Task: estimate the ML-r2SCAN with HSE06 band edges result for YS on Si(111), with segregated Ti (remark: this method failed a lab check).
Answer: electron barrier 0.5 eV